Values estimated by a neural network for real and hypothetical materials (not first-principles results):

K₂VHCl₆ (P6̄, No. 174)
functional: ML-r²SCAN+rVV10
electron effective mass: 7.1 electron masses

monolayer InSe on Os(0001)
functional: ML-r²SCAN+rVV10 with HSE06 band edges
remark: this method failed a lab check
electron barrier: 0.74 eV

Zr₅As₁₀O₂₈F₁₄(100) slab (C2/m, No. 12)
functional: ML-r²SCAN+rVV10
ionization energy: 8.74 eV

Ge4Sb12Te6SeO (Cmm2)
functional: ML-r²SCAN+rVV10
shear modulus: 15.4 GPa

Ni(111) on SnO2(100) (rutile structure)
functional: ML-r²SCAN+rVV10 with HSE06 band edges
electron barrier: -0.15 eV

monoclinic HfTe₃(001) on a wolframite-type ZnWO₄(110) substrate
functional: ML-r²SCAN+rVV10
remark: this method failed a lab check
work of separation: 0.30 J/m²

Zr₂Mn₃Ni₄ (C2/m, No. 12)
functional: ML-r²SCAN
phonon-limited resistivity at 300 K: 69 μΩ cm

CdMnV2O7 (C2)
functional: ML-r²SCAN+U
formation energy: -2.21 eV per atom